{"compound": "AgIn2AsTe2", "space_group": "I-4m2", "system": "(001) surface", "method": "ML-r2SCAN+rVV10", "valence band maximum below the vacuum level [eV]": 5.20}
{"compound": "amorphous As30Ge26S37Se7", "method": "ML-r2SCAN+D3", "remark": "a learned potential made the glass", "formation energy E_f [eV per atom]": -0.10}
{"compound": "Ba2IrO4", "space_group": "P4/mmm, no. 123", "method": "ML-DFT (r2SCAN)", "high-frequency dielectric constant ε∞ (r2SCAN)": 4.82}
{"compound": "Ba2GaNbO6", "space_group": "Fm-3m, no. 225", "system": "gallium–niobium anti-site defect pair, charge: 0", "method": "ML-DFT (r2SCAN)", "site-exchange energy for two neighboring atoms [eV]": 0.91}
{"compound": "Ta alloyed with B (T = 750 K)", "method": "ML-DFT (r2SCAN)", "GB segregation free energy [eV]": -2.58}
{"compound": "melt-quenched amorphous Se47S35As9Si9", "method": "ML-hybrid DFT (HSE06)", "remark": "a learned potential made the glass", "predicted gap without tail states [eV]": 2.59}
{"compound": "La2YRh4Sn3", "space_group": "P-4m2, no. 115", "method": "ML-DFT (r2SCAN)", "E_form [eV per atom]": -0.84}
{"compound": "melt-quenched amorphous Al0.84La0.16O1.5", "method": "ML-r2SCAN+rVV10", "remark": "a learned potential made the glass", "ΔEf [eV per atom]": -3.33}
{"compound": "SnPdAuSb2", "space_group": "P2_1/m, no. 11", "method": "ML-r2SCAN+rVV10", "predicted VBM–CBM gap [eV]": 0.00}
{"compound": "C2/c Y2GeO5(10-1) on Fm-3m MgO(100)", "method": "ML-r2SCAN+rVV10 with HSE06 band edges", "valence-band edge of the film above that of the substrate [eV]": -0.95}
{"compound": "(1 1 0) KCuGe surface", "space_group": "P2_13, no. 198", "method": "ML-DFT (r2SCAN)", "work function [eV]": 2.12}
{"compound": "Re2P/6H-SiC(000-1)", "method": "ML-DFT (r2SCAN)", "specific interfacial energy [J/m²]": 1.94}